Rough figures, taken from calculations and perturbed at random.

The impurity segregation energy (interface minus bulk GaAs) for F_i at the Al0.5Ga0.5As/GaAs(001) heterointerface (1.56×10¹⁴ per cm²), according to approximate DFT-r2SCAN, is about -0.9 eV.
For Al on Zr's site next to Ga on Zr's site in monoclinic ZrO2 (P21/c) (remark: the host may rearrange around Al_Zr–Ga_Zr(+1)), the approximate PBE0 charge-state transition level (0/+1) referenced to the VBM is 0.35 eV.
Density functional theory with approximate DFT-r2SCAN puts the energy barrier for migration within the (0 0 1) plane for migration of the Cr interstitial in 4H-SiC (singly positive, unpaired electrons: 1) (remark: If the spin changes on the way, to 3 unpaired electrons, the barrier in r2SCAN could be as low as 3.01 eV; If the spin changes on the way, to 3 unpaired electrons, the barrier in HSE06 could be as low as 3.01 eV; If the spin changes on the way, to 5 unpaired electrons, the barrier in r2SCAN in the smaller cell could be as low as 3.12 eV) at about 3.50 eV.
Going by approximate r²SCAN (VASP, relaxed), the change in electron Schottky barrier height for Sn for Si in plane 1 (site 3, with 4 Ti and 2 Si as neighbours) at a contact of amorphous Ti0.50Si0.50 on Si, sample 7 should be -0.13 eV.
For the binding energy E_b (neutral pair from neutral constituents, positive means attraction) for the Hf–Al complex (Hf_Si–Al_Si) in quartz (SiO2) (#154), the approximate DFT-HSE06 value is 0.38 eV.
Within approximate r²SCAN+rVV10, the work per unit area to separate the interface into two free surfaces for a film of Si2CN4(100) [Aea2] on GeO2(10-11) [P3121] comes to 2.2 J/m2.
The approximate DFT-HSE06 prediction for the binding energy E_b (F_O[-2] + F_O[-1] -> (F_O–F_O)[-3], positive means attraction) of the F–F complex (F_O–F_O) in wurtzite BeO (#186) (remark: F_O–F_O(-3) may not be converged) is about 1.55 eV.
For Al for Si in the film (site 20, with 6 Ti and 4 Si as neighbours) at a contact of amorphous Ti0.50Si0.50 on Si, wide sample 3, approximate HSE06 with spin–orbit coupling gives the change in electron Schottky barrier height as -0.01 eV.
In the case of SnO on BiOCl (remark: this method failed a lab check: barrier for holes), the band offset VBM(bottom layer) − VBM(top layer) from approximate r²SCAN+rVV10 with HSE06 band edges is about -1.9 eV.
The approximate r²SCAN with HSE06 band edges data give the Φ_Bp for Ge(110) with a Mo2N overlayer (remark: this method failed its lab check) as -0.44 eV.
Within the approximate DFT-HSE06 approximation, the energy of the highest saddle point for an impurity jump for Si migration by the vacancy mechanism in Al2O3 (C2/m, θ-phase, on Al's site, paired with a vacancy of Al, charge -2) takes the value about 3.62 eV.
The value we adopt for the approximate HSE06 with spin–orbit coupling band offset VBM(first layer) − VBM(second layer) of ZnTe/CdSe on ZnTe(001) is about 0.7 eV.
